Surrogate-model predictions

{"formula": "Sc3InN(110)/CoPt(101)", "xc": "ML-predicted r2SCAN+rVV10", "work of separation W_sep [J m-2]": 2.91}
{"formula": "CuAu(101)/Nb6C5(021)", "xc": "ML-predicted r2SCAN+rVV10", "work of separation W_sep [J m-2]": 3.05}
{"formula": "I4/mmm VNi3(112) on P63mc AlN(10-10)", "xc": "ML-predicted r2SCAN+rVV10", "remark": "this method failed a lab check: work of separation", "work of separation W_sep [J m-2]": 3.17}
{"formula": "TiN(001) on SnO2-ended BaSnO3(001) (cubic perovskite structure)", "xc": "ML-predicted r2SCAN+rVV10", "remark": "this method failed a lab check: a work of adhesion's change between two substrates", "work of separation W_sep [J m-2]": 2.12}
{"formula": "RbTmO2(0001)/LaYO3(100)", "xc": "ML-predicted r2SCAN+rVV10", "work of separation W_sep [J m-2]": 0.26}
{"formula": "Co2FeAl(111)/ZrNi3(0001)", "xc": "ML-predicted r2SCAN+rVV10", "work of separation W_sep [J m-2]": 3.88}
{"formula": "InAs(111)A/SrCaSn(001)", "xc": "ML-predicted r2SCAN+rVV10", "work of separation W_sep [J m-2]": 1.03}
{"formula": "TiB2(10-12)/NiSb(10-11)", "xc": "ML-predicted r2SCAN+rVV10", "work of separation W_sep [J m-2]": 3.59}
{"formula": "KNbO3(100)/FeP2(101)", "xc": "ML-predicted r2SCAN+rVV10", "work of separation W_sep [J m-2]": 0.47}
{"formula": "WN(10-10)/Nd2O2Se(01-11)", "xc": "ML-predicted r2SCAN+rVV10", "remark": "this method failed a lab check: work of separation", "work of separation W_sep [J m-2]": 0.84}
{"formula": "Ca(111) on LiGaO2(100) (β-NaFeO2 structure)", "xc": "ML-predicted r2SCAN+rVV10", "remark": "this method failed a lab check: a work of adhesion's change between two substrates", "work of separation W_sep [J m-2]": 2.34}
{"formula": "Cmcm VB(001) on Fd-3m NdMg2(111)", "xc": "ML-predicted r2SCAN+rVV10", "work of separation W_sep [J m-2]": 3.12}